crystal & symmetry & method & hole effective mass along [001] [m₀] \\
\hline
Ag2W2O7 & C2/m & ML-r2SCAN meta-GGA & 2.6 \\